# ML estimates for possibly hypothetical materials (not simulated directly)

* amorphous Ge42In14Se44: ML-r2SCAN+rVV10 (remark: a learned potential made the glass) Young's modulus E 38.7 GPa
* monolayer phosphorene on As(01-12): ML-r2SCAN+rVV10 with HSE06 band edges (remark: this method failed a lab check) Schottky barrier Φn 0.61 eV
* cubic GaAs(111)B/monoclinic Zn3Mo2O9(001) junction: ML-r2SCAN+rVV10 with HSE06 band edges hole barrier from GaAs into Zn3Mo2O9 2.99 eV
* BaSrNF (space group R3m, No. 160), (11-20) surface, from the bulk band edges: ML-r²SCAN ionization energy 2.13 eV